Surrogate-model predictions

| Crystal | Theory | Remark | Work of separation [J/m2] |
|---|---|---|---|
| P213 CoSi(100) on P63/mmc SrAgP(10-12) | ML-predicted r2SCAN+rVV10 | this method failed a lab check: work of separation | 1.7 |
| Ni3Ge (111) (Pm-3m) on SrHBr (001) (P4/nmm) | ML-predicted r2SCAN+rVV10 | this method failed a lab check: work of separation | 0.4 |
| Pd(001) on Ti5Si3(10−10) (Mn5Si3 structure) | ML-predicted r2SCAN+rVV10 | this method has passed no lab check, and failed one on pairs that react | 4.8 |
| Pt2B (0001) (P6_3/mmc) on YSi (010) (Cmcm) | ML-predicted r2SCAN+rVV10 | - | 3.2 |
| InGaSb2 (001) (P-4m2) [zincblende (100)] on LiBr (100) (Fm-3m) | ML-predicted r2SCAN+rVV10 | - | 0.3 |
| Au (111) (Fm-3m) on GeTe (111) (Fm-3m) | ML-predicted r2SCAN+rVV10 | this method failed a lab check: work of separation | 1 |
| PtSb (10-11) (P6_3/mmc) on ScPtSb (100) (F-43m) | ML-predicted r2SCAN+rVV10 | this method failed a lab check: work of separation | 2.3 |
| I4/mmm In(101) on Pm-3m BaMoO3(100) | ML-predicted r2SCAN+rVV10 | - | 1.2 |
| SrPd2 (111) (Fd-3m) on Rh2P (110) (Fm-3m) | ML-predicted r2SCAN+rVV10 | - | 2.2 |
| Pb(001) on SrO-ended SrTiO3(001) (cubic perovskite structure) | ML-predicted r2SCAN+rVV10 | this method failed a lab check: a work of adhesion's change between two substrates | 0.4 |
| Sn(100) on MgSiN2(100) (β-NaFeO2 structure) | ML-predicted r2SCAN+rVV10 | this method failed its lab check | 1.2 |
| Cu2GeTe3 (101) (Imm2) on LaPb3 (111) (Pm-3m) | ML-predicted r2SCAN+rVV10 | - | 1.2 |